Sr4Ta2O9 in P-3c1 by ML-DFT-r2SCAN → ε_inf 3.53
CaMg3SiN4 in I41/a by ML-DFT-HSE06 → ε_inf 4.47
orthorhombic Al2InO6Tb in Pna21 by ML-DFT-r2SCAN → r2SCAN-calculated ε_inf 3.75
orthorhombic AsGaSe in Pbam by ML-DFT-HSE06 → ε_inf 8.0
monoclinic GeK2O6Rh2 in C2/m by ML-DFT-r2SCAN → ε_inf 4.50
hexagonal AuBiS2 in P-6 by ML-DFT-r2SCAN → r2SCAN-calculated ε_inf 9.7
monoclinic Ga4MgO7 in C2/c by ML-DFT-r2SCAN → ε_inf 3.21
trigonal CdO6SrZr2 in P-31m by ML-DFT-HSE06 → ε_inf 3.72
tetragonal Ca4SbTe4Y in I4/m by ML-DFT-r2SCAN → r2SCAN-calculated ε_inf 7.41
NaSc3O5 in C2/m by ML-DFT-r2SCAN → r2SCAN-calculated ε_inf 3.91
monoclinic Al2MoO5 in P21/c by ML-HSE06, on the structure from r2SCANh → optical dielectric constant ε∞ calculated with HSE06 4.82
beta-BaF6Zr by ML-DFT-HSE06 → ε_inf 2.38
LiFeMoO4Cl in P21/m by ML-r2SCAN+U and HSE06 → ε_inf 3.45
Zn2Y2O5 in Cm by ML-DFT-r2SCAN → r2SCAN-calculated ε_inf 3.97
orthorhombic BiGaNaSiTe5 in Imm2 by ML-r2SCAN and r2SCAN+rVV10 → ε_inf 9.7
tetragonal Cl2FHSr2 in P4/nmm by ML-r2SCAN and HSE06 → ε_inf 2.96
SiB4CO6 in F-43m by ML-DFT-r2SCAN → r2SCAN-calculated ε_inf 3.60
rhombohedral F4H7N in R3c by ML-DFT-r2SCAN → r2SCAN-calculated ε_inf 1.87
monoclinic Ba2O21S2Ta6 in C2/m by ML-DFT-r2SCAN → ε_inf 4.11
tetragonal C17H14ClNO2 in I4/mmm by ML-r2SCANh → ε_inf 2.86
orthorhombic CaO4Zn3 in Pmm2 by ML-DFT-HSE06 → ε_inf 3.61
Ba2CuTaTe5 in P21/c by ML-DFT-HSE06 → ε_inf 9.8
monoclinic O4TaTm in C2/c by ML-DFT-r2SCAN → ε_inf 4.35
monoclinic Al3Cu2O10PtZn in C2 by ML-DFT-r2SCAN → r2SCAN-calculated ε_inf 7.39
hexagonal F9Fe2Fr3 in P63/mmc by ML-r2SCAN+U and HSE06 → ε_inf 2.34
triclinic O15Sn8 in P1 by ML-DFT-r2SCAN → r2SCAN-calculated ε_inf 4.69
monoclinic Cu2O7P2 in C2/m by ML-PBEsol+U → ε_inf 3.83
Cu2MgSiTe4 in I-42m by ML-DFT-HSE06 → ε_inf 8.1
triclinic CoCr2Nd2O14Te2 in P-1 by ML-DFT-HSE06 → ε_inf 4.07
hexagonal F3Gd in P63/m by ML-DFT-HSE06 → ε_inf 2.43
SiC6Sb2H18Cl4 in P21/c by ML-DFT-r2SCAN → r2SCAN-calculated ε_inf 2.99
monoclinic Cu3F18OTa in Pc by ML-r2SCAN and r2SCAN+rVV10 → ε_inf 3.93